Surrogate-model predictions

surrogate r²SCAN+rVV10 run on Ba2PbO4(001) [I4/mmm]/K2PtCl4(001) [P4/mmm] stack finished: ideal work of separation = 0.39 J/m^2
surrogate r²SCAN+rVV10 run on P4/mmm FePt(101) on Cmcm ZrTe5(010) finished: ideal work of separation = 0.95 J/m^2
surrogate r²SCAN+rVV10 run on P4/mmm MnIr(110) on C2/c LaNbO4(22-1) (remark: this method failed a lab check: work of separation) finished: ideal work of separation = 1.56 J/m^2
surrogate r²SCAN+rVV10 run on Co2Al9(101) [P2_1/c]/KPrO2(0001) [R-3m] stack (remark: this method failed a lab check: work of separation) finished: ideal work of separation = 0.58 J/m^2